Within ML-r2SCAN, Ni/Sc site exchange in Sc2Ni2Zn (space group P4/m) (charge: 0) is found to have an energy to exchange two nearby atoms of 2.3 eV. Within ML-r2SCAN, C/Sc site exchange in Sc5C (space group C2/m) (charge: 0) is found to have an energy to exchange two nearby atoms of 5.5 eV. Within ML-r2SCAN, Au and Pt on each other's sites in Pt2AuIn4 (space group R-3m) (charge: 0) is found to have an energy to exchange two nearby atoms of 0.2 eV. Within ML-r2SCAN+U, In/W site exchange in AlInWO5 (space group P-3m1) (charge: 0) is found to have an energy to exchange two nearby atoms of 3.7 eV. Within ML-r2SCAN, C/Au site exchange in Ti3AuC (space group Cmcm) (charge: 0) is found to have an energy to exchange two nearby atoms of 3.3 eV. Bi and Sb on each other's sites in BiSb3S6 (space group P21/m) (charge: 0) was studied in ML-r2SCAN+rVV10, where its energy to exchange two nearby atoms equals 0.0 eV. Within ML-r2SCAN, C and Nb on each other's sites in NbC3 (space group Pm-3m) (charge: 0) is found to have an energy to exchange two nearby atoms of 6.8 eV. Within ML-r2SCAN, Al/Ga site exchange in ordered KGa0.5Al0.5O2 (space group P-3m1) (charge: 0) is found to have an energy to exchange two nearby atoms of -0.2 eV.